Rough figures, taken from calculations and perturbed at random.

We report the approximate r²SCAN E_bind for Ge_Zr× + Hf_Zr× → (Ge_Zr–Hf_Zr)× (positive means attraction) for a germanium–hafnium defect pair (GeZr–HfZr) in monoclinic O₂Zr (No. 14) as about 0.11 eV.
The predicted E_bind for Al_C′ + Si_C× → (Al_C–Si_C)′ (positive means attraction) for an aluminum–silicon defect pair (AlC–SiC) in diamond (C), using approximate r²SCAN, is -3.9 eV.
For an aluminum–aluminum defect pair (AlC–AlC) in C (No. 227), the E_bind for Fermi energy at the conduction band edge (positive means attraction) at the approximate HSE06 level of theory is -3.85 eV.
For the E_bind for Fermi energy at the conduction band edge (positive means attraction) of a phosphorus–titanium defect pair (PSi–TiHf) in zircon-type HfO₄Si (remark: P_Si–Ti_Hf(-5) may not be converged; some electrons of P_Si(-5) may be the host's own; P_Si(-5) may not be converged), approximate HSE06 yields -0.9 eV.
Entry for a titanium–yttrium defect pair (TiHf–YZr) in ordered Hf₀.₅Zr₀.₅O₂ (No. 7, ordered alloy phase) (remark: the host may rearrange around Ti_Hf–Y_Zr(+1)): approximate HSE06 E_bind for Ti_Hf• + Y_Zr× → (Ti_Hf–Y_Zr)• (positive means attraction) = about 0.66 eV.
